Estimates, from a fitted model

For each compound: ML-estimated formation enthalpy [eV/atom]; ML-estimated volume per atom [Å³ per atom]
CePSe: -1.67, 23.7
Co0.98Mn0.02S0.89: -0.51, 14.34
Mg5N4: -0.84, 11.96
YAu3: -0.66, 19.31
GeCo2Pr: -0.51, 17.13
PrRb3Br6: -2.12, 40.1
W0.2Mo0.8N0.86: -0.47, 10.38
LiC10: -0.02, 8.59
Si2H6OsS3: -0.31, 14.49
Gd2CI2: -1.18, 28.8
Eu2Zr2S2O5: -3.25, 15.81
Pd2Sn: -0.60, 16.38
ZrN0.532Al0.028: -1.43, 15.73
BaTb2CuO5: -3.06, 13.87
CaCl3: -2.14, 28.0
Cs2NaAuCl6: -1.51, 29.5
Sb2PbS6: -0.26, 24.2
FBr: -0.58, 21.9
Ge2O6Sn: -1.96, 10.57
Li1.6In0.4: -0.21, 18.78
ErOBr: -3.28, 20.0
H2Os2O5: -0.99, 9.39
Mn0.75Zr2.25N1.95: -1.51, 13.11
Cl12Rb2TiYb2: -2.26, 28.6